PbAs₂O₆ [P2₁/m, #11], lead–arsenic anti-site defect pair, charge: 0
functional: ML-DFT (r2SCAN)
energy to exchange two nearby atoms: 3.58 eV

Sc3Au7Ge4 [C2/m]
functional: ML-DFT (r2SCAN)
bulk modulus: 117 GPa

AlC [P6₃/mmc, #194]
functional: ML-r2SCAN+rVV10
formation energy: 0.08 eV/atom

titanium containing dissolved oxygen at 550 kelvin
functional: ML-DFT (r2SCAN)
free energy of segregation to grain boundaries: -0.09 eV

a-Si₀.₈Tb₀.₂O₁.₃₈N₀.₃₅/4H-SiC interface
functional: ML-r2SCAN with hybrid band edges
remark: a learned potential made the glass; this method failed a lab check; 4f levels left out
electron barrier: 2.13 eV

SnS2 [R-3m], Cl on S's site
functional: ML-r2SCAN+rVV10 with HSE06 band edges
remark: further charges may be stable
transition level above valence band (+1/0): 2.11 eV

YTh₆Zr₃GeSbO₂₄ [Pc, #7]
functional: ML-DFT (r2SCAN)
remark: without LO-TO splitting
highest zone-center phonon: 755 cm-1

Ba₃Mo₄Po₁₂ [Im3̄m, #229], (310) surface
functional: ML-DFT (PBEsol)
surface energy: 0.41 J/m2